Predictions of a model fitted to DFT for possibly hypothetical materials (not simulated directly).

When AgLaOS(001) (P4/nmm) with a Co2Si(100) (Pnma) overlayer is calculated with ML-r2SCAN+rVV10 with HSE06 band edges (remark: this method failed a lab check), the electron barrier is 1.01 eV.
When Pm-3m SrMg(111) on Cmcm BaPdS2(110) is calculated with ML-r2SCAN+rVV10 with HSE06 band edges (remark: this method failed a lab check), the electron barrier is -0.07 eV.